Surrogate-model predictions

| compound | space group | system | method | remark | result |
|---|---|---|---|---|---|
| HfZrO4 | Pc | aluminum in place of one hafnium atom next to a V_O vacancy, an ordered alloy | surrogate HSE06 | shallow levels aren't counted | +1/0 level relative to the VBM 4.22 eV |
| beta-SiC | - | substitutional zinc on the carbon sublattice next to a carbon vacancy | ML-estimated HSE06 | shallow levels aren't counted | position of the +1/0 level above the VBM 0.96 eV |